ML-DFT-r2SCAN gives PoSe₂ [I-42d] an electron effective mass of 0.238 m_e.
ML-r2SCAN+rVV10 with HSE06 band edges gives Fm-3m Al(111) on Pm-3m RbHgF₃(100) (remark: this method failed a lab check) an electron barrier of -0.17 eV.
ML-r2SCAN+rVV10, without spin-orbit coupling, averaged at 300 K, over all directions predicts that Sr₂Pr₂NiRuO₈ [C2/c] has a mean hole mass of 3.8 mₑ.
ML-r2SCAN+U and PBEsol+U predicts that Ca₃V₅O₁₂ [C2/c] has an electronic permittivity of 6.24.
ML-r2SCAN+rVV10 gives Sm₃FeAlS₇ [P2₁] (remark: without LO-TO splitting) a highest zone-center phonon of 479 cm-1.
ML-HSEsol predicts that BaPbHf₂S₆ [Pmn2₁] has an electronic permittivity of 8.00.
ML-DFT-r2SCAN gives Fr3HSe2O8 [C2/m] an electron effective mass of 0.49 m_e.
an ML model of the study of adsorption in HSE06 (starting from r2SCAN+rVV10's structures) predicts that the (110) surface of Ti2WGe [P4/mmm] has an adsorption energy of CO by HSE06 of -2.85 eV.